Properties predicted by machine learning for materials that may not exist.

Q: What does ML-r2SCAN give for Sr₂Y₁₂AgRh₄O₁₄ in P6₃/mmc, no. 194?
A: The modulus of rigidity is 56 GPa.

Q: What does ML-r2SCAN+rVV10 give for TlSn₃SbTe₅ in R3m, no. 160?
A: The average LTC at 300 K excluding isotope scattering, from r2SCAN Boltzmann transport calculations is 0.77 W/mK.